| Formula | Symmetry | Method | Static relative permittivity |
|---|---|---|---|
| SnMg$_{4}$Te$_{2}$O$_{12}$ | R$\bar{3}$, rhombohedral | ML-DFT (r2SCAN) | 10 |
| Sr$_{2}$Sb$_{2}$O$_{2}$Te$_{3}$ | C2/m, monoclinic | ML-r²SCAN and r²SCAN+rVV10 | 84 |